Approximate values: calculated results with some random noise added.

For reference, the approximate r2SCAN+rVV10 with HSE06 band edges VBO (BaSnO₃ − NaH) for cubic NaH(100) covered by cubic BaSnO₃(100) is -1.80 eV.
For R-3m NaTmS2(0001) on Fm-3m CaF2(111) (remark: 4f levels left out), the VBO (NaTmS₂ − CaF₂) expected from approximate r2SCAN+rVV10 with HSE06 band edges is about 5.76 eV.
The VBO (Cu₂CdSiTe₄ − HfS₂) for I-42m Cu2CdSiTe4(001) on P-3m1 HfS2(0001), according to approximate r2SCAN+rVV10 with HSE06 band edges, is 1.40 eV.
Using approximate r2SCAN+rVV10 with HSE06 band edges, we find that the VBO (Ga₂O₃ − Ca₃VN₃) for orthorhombic Ca₃VN₃(010) covered by rhombohedral Ga₂O₃(0001) is -3.52 eV.
For C2/m As2Te3(001) on R-3m Bi2Te2S(0001), the approximate r2SCAN+rVV10 with HSE06 band edges VBO (As₂Te₃ − Bi₂Te₂S) is about 1.00 eV.
Applied to orthorhombic Si₂CN₄(100) covered by rhombohedral GeTe(112̄0), approximate r2SCAN+rVV10 with HSE06 band edges gives the VBO (GeTe − Si₂CN₄) as about 2.25 eV.
In the case of tetragonal InGaAs₂(100) [zincblende (110)] covered by SiO₂(100) [P4₁2₁2], the VBO (SiO₂ − InGaAs₂) from approximate r2SCAN+rVV10 with HSE06 band edges is about -3.9 eV.
Note on cubic GeTe(100) covered by rhombohedral BaTiO₃(112̄0): VBO (BaTiO₃ − GeTe) with approximate r2SCAN+rVV10 with HSE06 band edges is -3.66 eV.
Approximate r2SCAN+rVV10 with HSE06 band edges VBO (HfSe₃ − ScAl₃N₄) for monoclinic ScAl₃N₄(010) [wurtzite (11-20)] covered by monoclinic HfSe₃(101̄): about 1.9 eV.
The VBO (InGaP₂ − SrTiO₃) for cubic SrTiO₃(110) covered by tetragonal InGaP₂(100) [zincblende (110)], according to approximate r2SCAN+rVV10 with HSE06 band edges, is about 3.1 eV.
For the VBO (Rb₂O − GaSb) for cubic GaSb(110) covered by cubic Rb₂O(100), the approximate r2SCAN+rVV10 with HSE06 band edges value is -0.2 eV.
Estimated VBO (InGaP₂ − InGaO₃) for P-4m2 InGaP2(100) [zincblende (110)] on P63/mmc InGaO3(11-20) (approximate r2SCAN+rVV10 with HSE06 band edges): about 2.78 eV.
For cubic ZnSe(110) covered by SnSe(100) [Pnma], the approximate r2SCAN+rVV10 with HSE06 band edges VBO (SnSe − ZnSe) is about 0.7 eV.
